{"compound": "Mo3Mg4Sn intermetallic", "space_group": "I4/mmm, No. 139", "method": "ML-r2SCAN", "Debye temperature [K]": 384}
{"compound": "Ga4Co3PdAu16", "space_group": "I4mm", "method": "ML-r2SCAN", "resistivity times mean free path along best axis [×10⁻¹⁶ Ω m²]": 15.1}
{"compound": "MgInAlSe4 (magnesium indium aluminum selenide)", "space_group": "I-4, No. 82", "method": "ML-r2SCAN+rVV10 and r2SCAN", "highest polar longitudinal frequency [cm-1]": 389}
{"compound": "Gd2MgS2O14Te2", "space_group": "P-1, No. 2", "method": "ML-r2SCAN", "vibrational free energy (200 K) [meV/atom]": 67.7}